Estimates, from a fitted model

For each compound: ML-estimated Debye temperature [kelvin]; ML-estimated coefficient of thermal expansion [×10⁻⁶ K⁻¹]; ML-estimated total thermal conductivity [W/(m K)]
Yb2Ti10Al3: 357, 11, 5.1
CaCo3O: 382, 14, 14.4
AlIn2Cu9: 294, 17, 81
Zr2Gd: 232, 7.9, 10.4
La3Pd4P4: 280, 14, 10.2
La0.96Gd0.04FeAsO0.85: 308, 14, 3.06
AgVPH4O7: 358, 15, 1.18
Lu0.72Sc0.28MnSi (Pnma, no. 62): 366, 12, 3.45
ordered Al0.25In0.75: 146, 28, 83
Sr2MgIrO6: 427, 10, 4.31
Mn0.92Pt0.08Te2 (P-3m1, no. 164): 195, 18, 1.63
RuTe: 277, 11, 17.1
ZrGeRu: 402, 9, 15.4
Ba2Sc(CuO2)4: 356, 14, 3.29
DyP2C2: 324, 11, 15.1
MnAgSbPd: 167, 17, 15.2
ErOs2Ge2: 261, 9, 11.4
Te16Ru4Ir3: 277, 9, 3.88
Ti6FeNi5: 344, 11, 14.3
Ta0.97Hf0.03: 258, 6.5, 43.7
NdY2ClO4: 372, 11, 3.20
Nd7VSe8S4: 245, 13, 0.86
LaMnIn: 201, 13, 2.28
Ho2In4CuO10: 402, 9, 3.38